Predictions of a model fitted to DFT for real and hypothetical materials (not simulated directly).

Al and Cu on each other's sites in Sr3Cu2Al7 [R-3m] (charge: 0) was studied in ML-r²SCAN, where its energy required to interchange two atoms on nearby lattice sites equals 0.40 eV.
The gallium–manganese anti-site defect pair in Cu4GaVMnGe [P4/mmm] (charge: 0) was studied in ML-r²SCAN, where its energy required to interchange two atoms on nearby lattice sites equals 0.32 eV.
The platinum–tin anti-site defect pair in SnPt2 [Pnma] (charge: 0) was studied in ML-r²SCAN, where its energy required to interchange two atoms on nearby lattice sites equals 1.75 eV.
Al and Co on each other's sites in Y3NbAl6Co6 [I4/mmm] (charge: 0) was studied in ML-r²SCAN, where its energy required to interchange two atoms on nearby lattice sites equals 0.88 eV.
The scandium–strontium anti-site defect pair in Sc4Sr [I4/mmm] (charge: 0) was studied in ML-r²SCAN, where its energy required to interchange two atoms on nearby lattice sites equals 0.97 eV.
The strontium–titanium anti-site defect pair in VTiSr2O6 [C2/m] (charge: 0) was studied in ML-r2SCAN+U, where its energy required to interchange two atoms on nearby lattice sites equals 4.58 eV.
Ga and Zn on each other's sites in Ca2AuZn4Ga3 [P-4m2] (charge: 0) was studied in ML-r²SCAN, where its energy required to interchange two atoms on nearby lattice sites equals -0.13 eV.
Within ML-r²SCAN, the ruthenium–titanium anti-site defect pair in RuTiB [P-62m] (charge: 0) is found to have an energy required to interchange two atoms on nearby lattice sites of 2.54 eV.
Cu and Ga on each other's sites in NaCu2Ga [R-3m] (charge: 0) was studied in ML-r²SCAN, where its energy required to interchange two atoms on nearby lattice sites equals 0.34 eV.
Within ML-r²SCAN, the zirconium–hafnium anti-site defect pair in Ni4Zr2HfSb4 [P-42m] (charge: 0) is found to have an energy required to interchange two atoms on nearby lattice sites of 0.16 eV.
The antimony–cadmium anti-site defect pair in GaCdSbS [R3m] (charge: 0) was studied in ML-r²SCAN, where its energy required to interchange two atoms on nearby lattice sites equals 2.30 eV.
The phosphorus–scandium anti-site defect pair in Co5ScEr3As3P3 [Pnma] (charge: 0) was studied in ML-r²SCAN, where its energy required to interchange two atoms on nearby lattice sites equals 3.81 eV.